# Approximate values from a learned model (not first-principles results)

the (112) Zr5Ge2 surface (C2/m, monoclinic) was studied in ML-r2SCAN meta-GGA, where its r2SCAN-calculated nitrogen adsorption energy ΔE_N equals -3.4 eV.

Within an ML model of the study of adsorption in HSE06+D4 (starting from r2SCAN's structures), the (101) Mg3SrGe2 surface (Pnma, orthorhombic) is found to have a F adsorption energy (HSE06+D4) of -2.8 eV.

Within an ML model of the study of adsorption in HSE06+D4 (starting from r2SCAN+rVV10's structures), the (001) GaPd2SrSb surface (P4/nmm, tetragonal) is found to have an O adsorption energy (HSE06+D4) of -0.5 eV.

The (221) surface of ZnFe2Sn3 (Cmmm) was studied in ML-r2SCAN meta-GGA, where its r2SCAN-calculated fluorine adsorption energy ΔE_F equals -1.0 eV.